Within ML-r²SCAN+rVV10, cubic LiF (100) on a cubic Cu (110) substrate, fit 3 (remark: this method failed a lab check) is found to have a work of separation of 0.57 J/m2. tetragonal Sr₄P₂O (001) on an Al (110) [Fd3̄m] substrate was studied in ML-r²SCAN+rVV10 (remark: this method failed a lab check), where its work of separation equals 1.07 J/m2. tetragonal TiAl (001) on a tetragonal CuAlS₂ (110) substrate was studied in ML-r²SCAN+rVV10 (remark: this method failed a lab check), where its work of separation equals 2.70 J/m2. cubic Nb (110) on an orthorhombic Sr₃P₄ (110) substrate was studied in ML-r²SCAN+rVV10 (remark: this method failed a lab check), where its work of separation equals 2.48 J/m2. Within ML-r²SCAN+rVV10, cubic GaSb (100) on an orthorhombic BaAg₂ (011) substrate (remark: this method failed a lab check) is found to have a work of separation of 1.28 J/m2. Within ML-r²SCAN+rVV10, orthorhombic Sr₂Ge (001) on an orthorhombic BaNb₂O₆ (001) substrate (remark: this method failed a lab check) is found to have a work of separation of 1.45 J/m2. Within ML-r²SCAN+rVV10, P21/c MoO2(10-1) on I-42d CuBS2(101), fit 2 (remark: this method failed a lab check) is found to have a work of separation of 0.90 J/m2. cubic BeTe (110) on a tetragonal ZnSnSb₂ (100) substrate, fit 3 was studied in ML-r²SCAN+rVV10 (remark: this method failed a lab check), where its work of separation equals 0.28 J/m2.